Estimates, from a fitted model

Each compound, then its ML-estimated atomic volume [Å³]
SmH5C6O8 is 10.25
MnZr₆KH₈N₄ is 11.37
LiEu3SiBr3O4 is 20.0
RbC₄OBr₃ is 21.9
Ag₄Zn₁₃Sc₃ is 16.35
PdPrP is 20.0
Rb₂₀Si₃Sn₈O₁₂ is 29.2
Rb₃Sb₂F₉ is 18.81
Tl₄BaTe₃ is 34.2
PtBr₄ is 28.3
SmF₂ is 15.38
K₀.₃₆Na₀.₆₄NbO₃ is 12.59
orthorhombic AlP₃N₃Br₉ [Pmn2₁] is 28.3
orthorhombic CaCd₂H₁₆Br₅.₅Cl₀.₅O₈ [P2₁2₁2] is 13.49
Al₆Mn₂Zr₃ is 16.69
Al₃K₄Ge₃ClO₁₂ is 17.59
Sc6.99Pd0.01P3 is 19.79
Cs₂TiLi₂Se₄ is 30.4
Hf₃Y is 24.4
Fe₆Ba₄O₁₃ is 15.73
PdI2O6F2 is 14.99
RuCu₂Zn₂GdO₈ is 11.34
Mo₀.₉W₀.₁Te₂ is 24.9
KC8I3N6 is 21.9
Ag₆H₄NClF₂ is 13.85
monoclinic AuSe₃O₉F₃ [P2₁/c] is 15.07
Cu₁₂Tl₇Co₈Ba₈O₃₉ is 13.84
hexagonal CuHfO₃ [P6₃/mmc] is 11.62
BiFe is 20.6
Sn₂Eu₃As₄ is 27.3
Ag2NiPbSe4 is 23.3
FeAs₂H₅O₇ is 10.67